Estimated by a model fitted to DFT

The fluorine-nitrogen pair (F_Ge–N_Ge) in zincblende SiGe [F-43m] (ordered alloy structure) was studied in ML-estimated DFT-HSE06, where its binding energy (positive if they attract) (between neutral defects) equals 1.49 eV. Within estimated DFT-HSE06, the carbon-strontium pair (C_O–Sr_Al) in α-alumina [R-3c] is found to have a binding energy (positive if they attract) (between neutral defects) of 3.24 eV. Ta on Hf's site next to interstitial Cr in monoclinic HfO2 [P21/c] was studied in ML-DFT-HSE06, where its binding energy (positive if they attract) (Ta_Hf(0) + Cr_i(-1) → Ta_Hf–Cr_i(-1)) equals 0.61 eV. Within ML-DFT-HSE06, Hf on In's site next to Na on In's site in bixbyite In2O3 [Ia-3] (remark: shallow levels aren't counted) is found to have a transition level above valence band (+2/+1) of 0.04 eV. The iron-iron pair (Fe_La–Fe_i) in rhombohedral lanthanum aluminate [R-3c] was studied in surrogate DFT-HSE06 (remark: shallow levels aren't counted), where its transition level below conduction band (-1/-2) equals 0.39 eV. The oxygen-titanium pair (O_S–Ti_W) in 2H-tungsten disulfide was studied in surrogate DFT-HSE06, where its binding energy (positive if they attract) (O_S(0) + Ti_W(-2) → O_S–Ti_W(-2)) equals 0.29 eV. Within ML-estimated DFT-r2SCAN, Si migration by the vacancy mechanism in Ge [Fd-3m] (diamond-cubic, on Ge's site, paired with a vacancy of Ge, charge 0) is found to have a migration barrier of 1.08 eV. Within ML-estimated DFT-r2SCAN, diffusion of nickel-site yttrium via nickel vacancies in orthorhombic nickel monosilicide [Pnma] is found to have a migration barrier of 2.58 eV.